Estimated by a model fitted to DFT

estimated r²SCAN gives Fe(i) diffusion in germanium(IV) oxide [P3121] (α-quartz, q = 0) a migration barrier of 0.39 eV.
ML-estimated HSE gives migration of the I(Se)–v(Se) pair in zinc monoselenide [F-43m] (zinc-blende, q = +3) a migration barrier of 1.74 eV.
ML-estimated HSE gives migration of the Cl(As)–v(As) pair in aluminium arsenide [F-43m] (zinc-blende, q = +3) a migration barrier of 2.42 eV.
ML-estimated r²SCAN gives K(i) diffusion in indium monophosphide [F-43m] (zinc-blende, q = +1) a migration barrier of 1.21 eV.
ML-r²SCAN gives Pd(i) diffusion in gallium(III) antimonide [F-43m] (zinc-blende, q = 0) a migration barrier of 0.26 eV.
ML-predicted r²SCAN gives migration of the Lu(Ga)–v(Ga) pair in gallium monophosphide [F-43m] (zinc-blende, q = -3) a migration barrier of 2.28 eV.
ML-predicted HSE predicts that As migration by the interstitial mechanism in SiC [P63mc] (4H, charge +3) has a migration barrier of 2.49 eV.
estimated r²SCAN predicts that N(i) diffusion in zirconium(IV) silicate [I41/amd] (zircon-type, q = -1) has a migration barrier of 1.19 eV.
ML-estimated HSE gives Co(i) diffusion in boron nitride [F-43m] (zinc-blende, q = +1) a migration barrier of 1.35 eV.
estimated r²SCAN gives migration of the Ca(Si)–v(Si) pair in elemental silicon [Fd-3m] (diamond-cubic, q = +2) a migration barrier of 2.14 eV.
ML-estimated r²SCAN gives Mg migration by the vacancy mechanism in ZnTe [F-43m] (zinc-blende, on Zn's site, paired with a vacancy of Zn, charge -2) a migration barrier of 1.31 eV.
surrogate HSE gives Cl migration by the interstitial mechanism in Ge [Fd-3m] (diamond-cubic, charge -1) a migration barrier of 1.24 eV.
surrogate r²SCAN gives As migration by the interstitial mechanism in BeO [P63mc] (wurtzite, charge 0) a migration barrier of 1.01 eV.
ML-r²SCAN predicts that Ru migration by the interstitial mechanism in ZrO2 [P21/c] (monoclinic, charge +3) has a migration barrier of 3.26 eV.
ML-predicted r²SCAN predicts that Cu(i) diffusion in scandium sesquioxide [Ia-3] (bixbyite, q = +1) has a migration barrier of 0.89 eV.
ML-r²SCAN gives migration of the Mo(Si)–v(Si) pair in titanium disilicide [Fddd] (C54) a migration barrier of 1.7 eV.
estimated r²SCAN predicts that Ru(i) diffusion in cadmium(II) telluride [F-43m] (zinc-blende, q = +4) has a migration barrier of 1.21 eV.
ML-estimated r²SCAN predicts that Co(i) diffusion in diindium trioxide [Ia-3] (bixbyite, q = +1) has a migration barrier of 0.85 eV.
ML-r²SCAN predicts that As migration by the vacancy mechanism in TiO2 [I41/amd] (anatase, on O's site, paired with a vacancy of O, charge -1) has a migration barrier of 2.86 eV.
ML-predicted r²SCAN predicts that Re(i) diffusion in hafnium(IV) oxide [P21/c] (monoclinic, q = 0) has a migration barrier of 2.68 eV.
ML-HSE gives interstitial vanadium diffusion in carbon [Fd-3m] (diamond-cubic, q = +2) a migration barrier of 2.35 eV.
surrogate r²SCAN predicts that Zn(i) diffusion in red copper oxide [Pn-3m] (cuprite, q = 0) has a migration barrier of 0.4 eV.
estimated r²SCAN predicts that Pd migration by the interstitial mechanism in LaAlO3 [R-3c] (rhombohedral, charge +2) has a migration barrier of 2.19 eV.
ML-predicted r²SCAN gives migration of the Cd(C)–v(C) pair in titanium(IV) carbide [Fm-3m] (rock-salt) a migration barrier of 5.04 eV.